ML-r²SCAN and HSE06 predicts that triclinic Sn21O6(OH)14Cl16 (space group P-1) has a high-frequency dielectric constant of 4.02.
ML-r2SCAN gives tetragonal Li2YTa2O7(0 0 1) surface (space group I4/mmm) a vacuum work function of 1.93 eV.